lead(IV) sulfide (PbS2) in #12
functional: ML-r2SCAN meta-GGA
remark: without LO-TO splitting
highest Γ-point phonon frequency: 437 cm^-1

chalcopyrite magnesium germanium arsenide, Pm_Ge
functional: ML-HSE06 hybrid DFT
remark: further charges may be stable; 4f levels left out
charge-state transition level (0/+) referenced to the VBM: 0.21 eV

glassy Sr-Si-B-Mg-O-N (cation ratio Sr:Si:B:Mg = 42:34:17:7, N/(N+O) = 0.42)
functional: ML-r2SCAN with HSE06's shift
remark: a learned potential made the glass; this method failed a lab check
estimated Tauc gap: 4.24 eV

In0.75Ga0.25As0.5625P0.4375/In0.0625Ga0.9375As0.8125P0.1875 on InP(001)
functional: ML-HSE06+SOC
remark: this method failed a lab check
valence band lineup (In0.75Ga0.25As0.5625P0.4375 measured from In0.0625Ga0.9375As0.8125P0.1875): -0.27 eV

Al2La2MgO7 in #155
functional: ML-r2SCAN meta-GGA
direction-averaged phonon thermal conductivity of the isotopically pure crystal at 300 K from the Boltzmann transport equation with r2SCAN: 3.3 W/(m·K)

Cu3P2Se3Tl in #9
functional: ML-HSE06 hybrid DFT
estimated bandgap energy: 1.08 eV

Al2C2Ta in #187
functional: ML-r2SCAN meta-GGA
incompressibility: 195 GPa

tin in copper at 700 K
functional: ML-r2SCAN meta-GGA
ΔG_seg at grain boundaries: -0.61 eV